formula, method, remark, ideal work of separation [J/m^2]
thortveitite-structured scandium disilicate (111)/tin(100) interface, ML-r²SCAN+rVV10, this method failed a lab check, 0.42
antifluorite-structured lithium oxide (111)/silver(111) interface, ML-r²SCAN+rVV10, this method failed a lab check, 0.56
silica(0001) (quartz type)/titanium aluminide (101) interface, ML-r²SCAN+rVV10, this method failed a lab check, 0.23
Ga-terminated 211 MAX-structured Ti₂GaC(0001)/silver(111) interface, ML-r²SCAN+rVV10, this method failed a lab check, 2.22
Ga(010) on N-ended Ta2N(0001) (ε-Fe2N structure), ML-r²SCAN+rVV10, this method failed a lab check, 1.51
orthorhombic perovskite-structured lanthanum scandate (010)/AgMg(110) interface, ML-r²SCAN+rVV10, this method failed a lab check, 1.56
rock salt-structured strontium oxide (110)/gold(111) interface, ML-r²SCAN+rVV10, this method failed a lab check, 1.19
β-NaFeO2-structured magnesium silicon nitride (100)/bismuth(0001) interface, ML-r²SCAN+rVV10, this method failed a lab check, 0.62
orthorhombic perovskite-structured yttrium orthoaluminate (100)/gallium(010) interface, ML-r²SCAN+rVV10, this method failed a lab check, 1.06
germanium dioxide (101) (rutile type)/cadmium(0001) interface, ML-r²SCAN+rVV10, this method failed a lab check, 0.85
rock salt-structured potassium chloride (110)/aluminum(111) interface, ML-r²SCAN+rVV10, this method failed a lab check, 0.28
Os(0001) on YTaO4(010) (M′-fergusonite structure), ML-r²SCAN+rVV10, this method failed a lab check, 0.91
Zr(0001) on LaAlO3(11−20) (rhombohedral perovskite structure), ML-r²SCAN+rVV10, this method failed a lab check, 2.15
rutile-structured ruthenium dioxide (100)/lead(001) interface, ML-r²SCAN+rVV10, this method failed a lab check, 1.23
delafossite-structured PdCoO₂(011̄2)/rhodium(111) interface, ML-r²SCAN+rVV10, this method failed a lab check, 2.49
antifluorite-structured lithium oxide (111)/nickel(111) interface, ML-r²SCAN+rVV10, this method failed a lab check, 0.73
tugarinovite-structured molybdenum dioxide (1̄01)/chromium(110) interface, ML-r²SCAN+rVV10, this method failed a lab check, 3.04
wolframite-structured indium tantalate (010)/lead(111) interface, ML-r²SCAN+rVV10, this method failed a lab check, 0.68
molybdenum disilicide-structured tungsten disilicide (110)/rhenium(0001) interface, ML-r²SCAN+rVV10, this method failed a lab check, 5.10
Pt3Sn(111) on V-ended V3Si(001) (A15 structure), ML-r²SCAN+rVV10, this method failed a lab check, 4.17
MnP-structured nickel germanide (011)/barium(110) interface, ML-r²SCAN+rVV10, this method failed a lab check, 2.05
zircon-structured yttrium orthovanadate (110)/potassium(110) interface, ML-r²SCAN+rVV10, this method failed a lab check, 0.72
C49-structured zirconium disilicide (001)/CuAu(101) interface, ML-r²SCAN+rVV10, this method failed a lab check, 2.60
CoAl(110) on ZrO2(001) (baddeleyite structure), ML-r²SCAN+rVV10, this method failed a lab check, 1.60
Mo-terminated A15-structured trimolybdenum silicide (001)/silver(111) interface, ML-r²SCAN+rVV10, this method failed a lab check, 2.48
trigonal boria-structured boron oxide (011̄1)/antimony(0001) interface, ML-r²SCAN+rVV10, this method failed a lab check, 0.19
CoAl(110) on HfC(001) (rock salt structure), ML-r²SCAN+rVV10, this method failed a lab check, 2.64
B-terminated aluminium diboride-structured hafnium diboride (0001)/platinum(111) interface, ML-r²SCAN+rVV10, this method failed a lab check, 4.57
rock salt-structured titanium nitride (110)/lead(001) interface, ML-r²SCAN+rVV10, this method failed a lab check, 1.54
W-terminated CuAl2-structured ditungsten boride (001)/aluminum(001) interface, ML-r²SCAN+rVV10, this method failed a lab check, 4.29
rock salt-structured sodium fluoride (110)/iron(110) interface, ML-r²SCAN+rVV10, this method failed a lab check, 0.76
spinel-structured magnesium aluminate (001)/beryllium(0001) interface, ML-r²SCAN+rVV10, this method failed a lab check, 0.51